Estimated by a model fitted to DFT

estimated r2SCAN meta-GGA predicts that aluminum interstitial migration in diamond-cubic Si (3+ charge state) has a migration barrier of 1.02 eV.
surrogate r2SCAN meta-GGA gives tellurium interstitial migration in diamond-cubic C (2+ charge state) a migration barrier of 6.07 eV.
estimated r2SCAN meta-GGA gives iodine interstitial migration in rutile GeO₂ (1+ charge state) a migration barrier of 0.73 eV.
ML-r2SCAN meta-GGA predicts that vanadium interstitial migration in fluorite-type CaF₂ (2+ charge state) has a migration barrier of 2.26 eV.
ML-r2SCAN meta-GGA gives gallium interstitial migration in bixbyite Y₂O₃ (1- charge state) a migration barrier of 0.99 eV.
ML-predicted r2SCAN meta-GGA gives Fe migration by the interstitial mechanism in AlN (space group P63mc) (wurtzite, charge +1) a migration barrier of 1.22 eV.
ML-estimated r2SCAN meta-GGA gives arsenic interstitial migration in zircon-type ZrSiO₄ (1+ charge state) a migration barrier of 0.69 eV.
ML-predicted r2SCAN meta-GGA gives Ag migration by the interstitial mechanism in Al2O3 (space group R-3c) (corundum, charge 0) a migration barrier of 1.27 eV.
ML-estimated HSE06 hybrid DFT predicts that F migration by the interstitial mechanism in TiO2 (space group I41/amd) (anatase, charge -1) has a migration barrier of 0.49 eV.
ML-HSE06 hybrid DFT predicts that W migration by the interstitial mechanism in ZnSe (space group F-43m) (zinc-blende, charge +6) has a migration barrier of 2.13 eV.
ML-predicted HSE06 hybrid DFT gives vacancy-assisted diffusion of substitutional tin on carbon sites in 4H-SiC (neutral charge state) a migration barrier of 5.79 eV.
estimated r2SCAN meta-GGA predicts that Zr migration by the vacancy mechanism in GaSb (space group F-43m) (zinc-blende, on Ga's site, paired with a vacancy of Ga, charge +1) has a migration barrier of 1.93 eV.
estimated HSE06 hybrid DFT predicts that vacancy-assisted diffusion of substitutional chlorine on phosphorus sites in zinc-blende InP (1+ charge state) has a migration barrier of 2.25 eV.
ML-predicted r2SCAN meta-GGA predicts that tantalum interstitial migration in bixbyite In₂O₃ (2+ charge state) has a migration barrier of 1.74 eV.
ML-estimated r2SCAN meta-GGA predicts that Pd migration by the vacancy mechanism in TaC (space group Fm-3m) (rock-salt, on Ta's site, paired with a vacancy of Ta) has a migration barrier of 4.14 eV.
estimated r2SCAN meta-GGA gives bromine interstitial migration in diamond-cubic Ge (1- charge state) a migration barrier of 1.18 eV.
ML-estimated r2SCAN meta-GGA gives silver interstitial migration in β-Si₃N₄ (2+ charge state) a migration barrier of 0.14 eV.
ML-r2SCAN meta-GGA gives C migration by the vacancy mechanism in ZrO2 (space group P42/nmc) (tetragonal, on O's site, paired with a vacancy of O, charge -2) a migration barrier of 2.73 eV.
ML-predicted HSE06 hybrid DFT gives sodium interstitial migration in rock-salt MgO (1+ charge state) a migration barrier of 1.05 eV.
ML-estimated r2SCAN meta-GGA predicts that tantalum interstitial migration in zinc-blende GaAs (5+ charge state) has a migration barrier of 2.45 eV.
ML-predicted r2SCAN meta-GGA gives F migration by the interstitial mechanism in GaP (space group F-43m) (zinc-blende, charge +1) a migration barrier of 1.51 eV.
ML-predicted HSE06 hybrid DFT gives vacancy-assisted diffusion of substitutional chlorine on oxygen sites in garnet Y₃Al₅O₁₂ (3+ charge state) a migration barrier of 1.99 eV.
ML-predicted r2SCAN meta-GGA predicts that He migration by the interstitial mechanism in Ga2O3 (space group C2/m) (β-phase, charge 0) has a migration barrier of 0.56 eV.
ML-estimated HSE06 hybrid DFT predicts that Ru migration by the interstitial mechanism in HfO2 (space group Pca21) (polar orthorhombic, charge 0) has a migration barrier of 1.93 eV.
ML-r2SCAN meta-GGA predicts that vacancy-assisted diffusion of substitutional niobium on yttrium sites in rhombohedral YOF (2- charge state) has a migration barrier of 3.32 eV.
estimated r2SCAN meta-GGA predicts that Al migration by the interstitial mechanism in Si2N2O (space group Cmc21) (orthorhombic, charge -1) has a migration barrier of 1.37 eV.
ML-predicted r2SCAN meta-GGA predicts that N migration by the vacancy mechanism in Al (space group Fm-3m) (fcc, on Al's site, paired with a vacancy of Al) has a migration barrier of 1.63 eV.
ML-HSE06 hybrid DFT gives vacancy-assisted diffusion of substitutional cadmium on lanthanum sites in hexagonal La₂O₃ (4- charge state) a migration barrier of 1.42 eV.
ML-predicted r2SCAN meta-GGA gives gallium interstitial migration in α-quartz SiO₂ (3+ charge state) a migration barrier of 0.19 eV.
ML-r2SCAN meta-GGA predicts that vacancy-assisted diffusion of substitutional bismuth on copper sites in fcc Cu has a migration barrier of 0.9 eV.
surrogate r2SCAN meta-GGA predicts that He migration by the interstitial mechanism in InGaZnO4 (space group P2/m) (ordered crystalline, charge +2) has a migration barrier of 1.18 eV.
ML-predicted r2SCAN meta-GGA gives As migration by the interstitial mechanism in Sc2O3 (space group Ia-3) (bixbyite, charge +5) a migration barrier of 2.26 eV.